ML-r²SCAN predicts that melt-quenched amorphous Y21.4Ti15.5O63.1 (remark: a learned potential made the glass) has a static dielectric constant of 22.
ML-r2SCAN+rVV10 predicts that ML BiOI on a Sn(101) electrode has a work per unit area to rigidly separate the interface of 0.3 J/m2.
ML-r2SCAN+rVV10 predicts that ZrTaRu2 (Fm-3m) has a K_0 of 235 GPa.
ML-r2SCAN+rVV10 with HSE06 band edges gives Cd(0001) deposited on BaSO4(001) an n-type barrier height of 3.8 eV.